## Sc4HfNi5 (P4/mmm), (100) surface
an ML model of the study of adsorption in HSE06 (starting from r2SCAN's structures) results
ΔE_S* (HSE06): -3.6 eV

## amorphous Ni72Pt22Y6
ML-r²SCAN results
remark: a learned potential made the glass
gravimetric density: 11.9 g/cc

## Mg3Se2S (No. 9)
ML-r²SCAN results
formation energy: -1.5 eV/atom

## crystalline W3Os on amorphous HfSiO4
ML-r²SCAN results
remark: a learned potential made the glass; this method failed a lab check
effective work function (EWF): 4.6 eV

## GaAg2Ge14Sb7Rh24 (P-62m)
ML-r²SCAN results
predicted VBM–CBM gap: 0.0 eV

## Ca4Cd3Tl intermetallic (No. 139), (100) surface plane
ML-r²SCAN results
surface energy γ: 0.7 J/m²

## cadmium indium aluminum selenide CdInAlSe4 (No. 82), paired Al-on-In and In-on-Al antisites, charge: 0
ML-r²SCAN results
energy required to interchange two atoms on nearby lattice sites: 0.1 eV

## In0.1875Al0.6875Ga0.125N/Al0.6875Ga0.3125N on AlN(0001)
ML-HSE06+SOC results
remark: this method failed a lab check
valence band offset Ev(first layer) − Ev(second layer): 0.4 eV